Estimated by a model fitted to DFT

We ran ML-predicted HSE06 on Mo on Sn's site next to Zn on Sn's site in rutile SnO2 and found that its energy lowering upon pairing, Mo_Sn(+2) + Zn_Sn(-2) → Mo_Sn–Zn_Sn(0) is 2.22 eV.

We ran ML-estimated HSE06 on the 1NN complex of one Be atom in an interstitial position with interstitial Co in beta-Ga2O3 (C2/m) and found that its association energy for Be_i(+2) + Co_i(+2) → Be_i–Co_i(+4) is -1.24 eV.

When the Be_Mo-W_Mo complex in 2H-MoS2 (P63/mmc) is calculated with ML-estimated HSE06, the fixed-charge binding energy for Be_Mo(-1) + W_Mo(0) → Be_Mo–W_Mo(-1) is -0.03 eV.

When the nearest-neighbour configuration of Cu substituting for Ga and a single Li atom replacing Ga in wurtzite GaN (P63mc) is calculated with ML-predicted HSE06 (remark: shallow levels aren't counted), the location of ε(0/-1) above the valence band edge is 0.86 eV.

When a complex of an empty As lattice site and O at a site normally held by As at nearest-neighbour separation in zinc-blende AlAs is calculated with ML-predicted HSE06 (remark: shallow levels aren't counted), the thermodynamic +1/0 level above the valence band is 0.85 eV.

When a complex of the S-on-O substitution and one Al atom in place of a host Si atom at nearest-neighbour separation in Si2N2O (Cmc21) is calculated with ML-predicted HSE06, the binding energy (positive if they attract) (Al_Si(-1) + S_O(0) → Al_Si–S_O(-1)) is 0.1 eV.

We ran ML-HSE06 on the nearest-neighbour pair of one Cu atom in place of a host C atom and the Bi-on-Si substitution in 3C-SiC and found that its binding energy for all-neutral constituents is 2.14 eV.

When the Na_i defect and the Cl_i defect on neighbouring sites in A-La2O3 is calculated with ML-estimated HSE06, the complex binding energy with E_F at mid-gap is 0.38 eV.

We ran ML-predicted HSE06 on Ge on Ga's site next to Te on As's site in zinc-blende GaAs and found that its pair binding energy for a Fermi level at the valence band's top is -0.48 eV.

When the Y_Si-Y_Si pair in quartz (SiO2) (P3221) is calculated with estimated HSE06, the binding energy, neutral complex from neutral partners is 1.27 eV.

We ran surrogate r2SCAN on the +3 state of mobile interstitial Mo in zinc-blende ZnS and found that its kinetic barrier to long-range diffusion is 1.36 eV.

When Ti on the Zr sublattice with N at an interstitial site as its nearest neighbour in m-ZrO2 is calculated with ML-HSE06, the complex binding energy for total charge -1 is 0.41 eV.

When Mo at a site normally held by B and W substituting for B on neighbouring sites in bulk hexagonal BN is calculated with surrogate HSE06, the energy gain upon Mo_B(-1) + W_B(0) → Mo_B–W_B(-1) is 1.86 eV.

We ran ML-r2SCAN on Sn atom at an interstitial site in the 0 charge state in Y3Al5O12 (garnet) and found that its activation energy for migration is 0.71 eV.

When Re(Y) diffusing via V(Y) in the -4 charge state in YOF (rhombohedral) is calculated with ML-r2SCAN, the activation energy for migration is 2.89 eV.

We ran ML-HSE06 on a nearest-neighbor pair of tantalum substituting for copper and barium replacing a copper atom in cuprite Cu2O (remark: shallow levels aren't counted) and found that its E(+3/+2) − E_VBM is 0.81 eV.

We ran ML-predicted r2SCAN on P on interstitial sites with charge +3 in In2O3 (Ia-3) (bixbyite) and found that its energy barrier for diffusion (excluding formation) is 1.65 eV.

When interstitial Be atoms carrying total charge 0 in β-Si3N4 is calculated with estimated r2SCAN, the energy barrier for diffusion (excluding formation) is 0.67 eV.

When gallium replacing a lanthanum atom next to substitutional lithium on the aluminum sublattice in rhombohedral LaAlO3 (R-3c) is calculated with surrogate HSE06, the energy gain upon Ga_La(+1) + Li_Al(+1) → Ga_La–Li_Al(+2) is 0.84 eV.

When Cl_int, q = -1 in Y2O3 (bixbyite) is calculated with ML-HSE06, the migration barrier is 1.64 eV.

When Al in place of one Ti atom next to Re on the Ti site in tetragonal SrTiO3 is calculated with ML-estimated HSE06 (remark: shallow levels aren't counted), the +1/0 transition level relative to the CBM (downward) is 0.74 eV.

When the Al_In-Ba_Ga complex in In0.5Ga0.5As, with In and Ga in alternate (001) planes (the real alloy is mostly random) is calculated with ML-HSE06, the binding energy (positive if they attract) (Al_In(0) + Ba_Ga(0) → Al_In–Ba_Ga(0)) is 0.33 eV.

We ran ML-estimated HSE06 on substitutional Re on the Hf site in the first coordination shell of the Lu-on-Hf substitution in polar orthorhombic HfO2 (Pca21) and found that its binding energy (positive if they attract) (Lu_Hf(-1) + Re_Hf(0) → Lu_Hf–Re_Hf(-1)) is 0.09 eV.

When a complex of P at a C site and an extra, interstitial Fe atom in diamond is calculated with estimated HSE06, the association energy for P_C(0) + Fe_i(-1) → P_C–Fe_i(-1) is 2.44 eV.

We ran surrogate HSE06 on Si replacing a Ge atom beside a Se atom occupying a Ge site in germanium and found that its complex binding energy with E_F at the conduction band's bottom is 0 eV.

We ran ML-predicted HSE06 on vacancy-mediated C diffusion in ZnSe (F-43m) (zinc-blende, on Se's site, paired with a vacancy of Se, charge 0) and found that its long-range migration barrier is 2.05 eV.

When the Al_Ga substitutional defect in the first coordination shell of the K interstitial in 3C-GaP is calculated with surrogate HSE06, the binding energy (positive if they attract) (Fermi level at the valence band's top) is 0.05 eV.

We ran estimated HSE06 on interstitially diffusing Mo, q = +2 in TiO2 (P42/mnm) (rutile) and found that its energy barrier for diffusion (excluding formation) is 1.47 eV.

We ran ML-estimated HSE06 on a Te atom occupying a Se site beside Cl substituting for Se in 2H-WSe2 and found that its binding energy (positive if they attract) (between neutral defects) is 0.03 eV.

When the nearest-neighbour configuration of one Mg atom in place of a host Al atom and the As-on-Al substitution in alpha-Al2O3 (R-3c) is calculated with ML-estimated HSE06, the binding energy of the complex formed via As_Al(0) + Mg_Al(-1) → As_Al–Mg_Al(-1) is 0.1 eV.

We ran ML-HSE06 on a nearest-neighbor pair of Ta at a Be site and Sc substituting for Be in wurtzite BeO (P63mc) and found that its neutral binding energy is 2.48 eV.

When a La atom occupying a Hf site paired with Mn at a Hf site in Hf0.5Zr0.5O2 in hafnia's polar orthorhombic form, with Hf and Zr in alternate (001) planes is calculated with ML-estimated HSE06, the defect-pair binding energy for La_Hf(0) + Mn_Hf(+1) → La_Hf–Mn_Hf(+1) is 0.52 eV.